{"formula": "bromine in silver at 500 K", "xc": "ML-DFT-r2SCAN", "free energy of segregation to grain boundaries [eV]": -0.6}
{"formula": "(HfO2)0.722(SiO2)0.247(La2O3)0.031 glass", "xc": "ML-r2SCAN+rVV10", "remark": "a learned potential made the glass", "density [g/cm³]": 7.5}
{"formula": "RbLuO2", "sg": "P1", "xc": "ML-DFT-r2SCAN", "electron effective mass [m_e]": 0.5}
{"formula": "SrSc2C2", "sg": "P-3m1", "xc": "ML-DFT-r2SCAN", "electronic permittivity": 11}